| formula | space group | system | method | four-phonon percentage of the total scattering rate of heat-carrying phonons |
|---|---|---|---|---|
| Ga2Ni14TePb7S22 | Cc | evaluated at temperature T = 300 K | ML-r2SCAN | 13 |
| Al2WO6 | P321 | at 300 K | ML-r2SCAN | 2.1 |
| Ba2TlF7 | P21/c | evaluated at temperature T = 300 K | ML-r2SCAN | 11 |
| Mn3Ta2O8 | C2/c | evaluated at temperature T = 300 K | ML-r2SCAN | 8 |
| BeSiP2 | Pna21 | at 300 K | ML-r²SCAN+rVV10 | 3.9 |
| V3Se4 | C2/m | evaluated at temperature T = 300 K | ML-r2SCAN | 4.2 |
| BiNa2CrO6 | R3 | evaluated at temperature T = 300 K | ML-r²SCAN+U | 7 |
| LiBS2O8 | P2/c | evaluated at temperature T = 300 K | ML-r2SCAN | 29 |
| BaSnSi2O6 | Cmcm | at 300 K | ML-r2SCAN | 11 |
| Ti2Cr4Mo4O15 | P-3m1 | at 300 K | ML-r²SCAN+U | 2.4 |
| SrLuCuSeS2 | Cmcm | at 300 K | ML-r2SCAN | 12 |
| LiGaCr4Se8 | F-43m | evaluated at temperature T = 300 K | ML-r2SCAN | 4.6 |
| Ba3Al2As4 | C2/c | evaluated at temperature T = 300 K | ML-r²SCAN+rVV10 | 8 |
| LaSBr | Pmmn | at 300 K | ML-r²SCAN+rVV10 | 25 |
| Zr3PbO8 | I-42m | evaluated at temperature T = 300 K | ML-r2SCAN | 17 |
| KH2S3 | P1 | at 300 K | ML-r²SCAN+rVV10 | 20 |
| SrLa6Mo3O19 | Cmm2 | evaluated at temperature T = 300 K | ML-r2SCAN | 11 |
| Zn3TeO6 | P21/c | evaluated at temperature T = 300 K | ML-r2SCAN | 21 |
| Zn6Sb2SeI7Br2 | P-1 | at 300 K | ML-r²SCAN+rVV10 | 21 |
| KBiSe2 | R-3m | evaluated at temperature T = 300 K | ML-r²SCAN+rVV10 | 11 |
| SrCaMgAs2 | Cmc21 | at 300 K | ML-r²SCAN+rVV10 | 7 |
| KAl5S8 | F-43m | evaluated at temperature T = 300 K | ML-r2SCAN | 9 |
| Sc4SnSe7 | P-3m1 | at 300 K | ML-r²SCAN+rVV10 | 11 |